Estimated by a model fitted to DFT

- β-Ga2O3 in C2/m, complex formed by a Ta-on-Ga substitution and a Br-on-O substitution (Ta_Ga–Br_O): ML-DFT-HSE06 complex binding energy (positive means attraction) for (Br_O–Ta_Ga)²⁺ formed from Br_O⁺ + Ta_Ga⁺ -0.59 eV
- 2H-MoS2 in P63/mmc, complex formed by a S vacancy and a Cu-on-Mo substitution (V_S–Cu_Mo): ML-DFT-HSE06 complex binding energy (positive means attraction) for neutral defects 1.42 eV
- 4H-CSi in P63mc, complex formed by the Li interstitial and a Cl-on-C substitution (Li_i–Cl_C): estimated DFT-HSE06 complex binding energy (positive means attraction) for (Cl_C–Li_i)⁴⁺ formed from Cl_C³⁺ + Li_i⁺ -1.07 eV
- cubic BAs in F-43m, interstitial Co next to interstitial Li: ML-DFT-HSE06 complex binding energy (positive means attraction) for EF at the CBM 0.41 eV
- alpha-Al2O3 in R-3c, interstitial Cu next to interstitial Cu: surrogate DFT-HSE06 complex binding energy (positive means attraction) for EF at midgap 0.05 eV
- monoclinic O2Zr, complex formed by a Sn-on-Zr substitution and a La-on-Zr substitution (Sn_Zr–La_Zr): estimated DFT-HSE06 complex binding energy (positive means attraction) for Fermi level at the host's own trapped hole's level 0.25 eV
- α-quartz O2Si, complex formed by the Cr interstitial and a Si vacancy (Cr_i–V_Si): estimated DFT-HSE06 complex binding energy (positive means attraction) for (V_Si–Cr_i)⁰ formed from V_Si⁻ + Cr_i⁺ 6.51 eV
- antiferrodistortive O3SrTi, complex formed by a Sc-on-Sr substitution and a Lu-on-Ti substitution (Sc_Sr–Lu_Ti): estimated DFT-HSE06 complex binding energy (positive means attraction) for EF at midgap 0.06 eV